A fitted model's guesses for real and hypothetical materials:

When N migration by the vacancy mechanism in CN (P-6m2) (path: the easiest) is calculated with ML-r²SCAN on a learned potential's paths, the migration barrier is 1.70 eV.
We ran ML-r²SCAN on a learned potential's paths on molybdenum vacancy (Va(Mo)) diffusion in Mo3Pd2Ti (Cmc21) (path: the easiest) and found that its migration barrier is 1.50 eV.
We ran ML-r²SCAN+rVV10 on a learned potential's paths on iridium vacancy (Va(Ir)) diffusion in Ba4IrO7 (C2) (ion charge: 2, path: the easiest) and found that its migration barrier is 2.56 eV.
When Hg migration by the interstitial mechanism in Hg2Si2SbP3 (C2) (charge: 2, path: the easiest) is calculated with ML-HSE06 on a learned potential's paths, the migration barrier is 0.42 eV.
When oxygen vacancy (Va(O)) diffusion in MgO (ion charge: -2, path: the easiest) is calculated with ML-r²SCAN on a learned potential's paths, the migration barrier is 2.41 eV.
When oxygen vacancy (Va(O)) diffusion in AlHf2O3 (Cmcm) (ion charge: -2, path: the easiest) is calculated with ML-r²SCAN on a learned potential's paths, the migration barrier is 1.77 eV.
We ran ML-r²SCAN on a learned potential's paths on migration of the carbon interstitial in C6MgTa7 (P3212) (path: the easiest) and found that its migration barrier is 1.65 eV.
We ran ML-r²SCAN+U on a learned potential's paths on migration of the barium interstitial in BaMnO3 (P63/mmc) (ion charge: 2, path: the easiest) and found that its migration barrier is 1.02 eV.
We ran ML-r²SCAN on a learned potential's paths on lithium vacancy (Va(Li)) diffusion in B9Li4S9 (P-1) (ion charge: 2, path: the easiest) and found that its migration barrier is 0.57 eV.
When Ca migration by the vacancy mechanism in CaBe2As2 (P-3m1) (charge: 2, path: the easiest) is calculated with ML-HSE06 on a learned potential's paths, the migration barrier is 1.38 eV.
We ran ML-r²SCAN on a learned potential's paths on oxygen vacancy (Va(O)) diffusion in In4La2O11Ti (Pnma) (ion charge: -2, path: the easiest) and found that its migration barrier is 0.60 eV.
When aluminum vacancy (Va(Al)) diffusion in ordered AlSb0.5As0.5 (P-4m2) (ion charge: 3, path: the easiest) is calculated with ML-r²SCAN+rVV10 on a learned potential's paths, the migration barrier is 1.36 eV.
When platinum vacancy (Va(Pt)) diffusion in Pt6SbSn (P4mm) (path: the easiest) is calculated with ML-r²SCAN on a learned potential's paths, the migration barrier is 1.21 eV.
We ran ML-HSE06 on a learned potential's paths on oxygen vacancy (Va(O)) diffusion in Ge3O12Y4 (P-1) (ion charge: -2, path: the easiest) and found that its migration barrier is 0.76 eV.
When yttrium vacancy (Va(Y)) diffusion in ScSn2Y3 (Ibam) (path: the easiest) is calculated with ML-r²SCAN on a learned potential's paths, the migration barrier is 0.96 eV.
We ran ML-r²SCAN+U on a learned potential's paths on strontium vacancy (Va(Sr)) diffusion in O9Sr2V3 (P21) (ion charge: 2, path: the easiest) and found that its migration barrier is 1.49 eV.